| formula | space group | case | method | remark | E(0/-) - E_VBM [eV] |
|---|---|---|---|---|---|
| rhombohedral Ba₂Zr₇O₁₆ | R3̄ | Nb atom occupying a Zr lattice site | ML-r2SCAN with HSE06 band edges | further charges may be stable | 4.66 |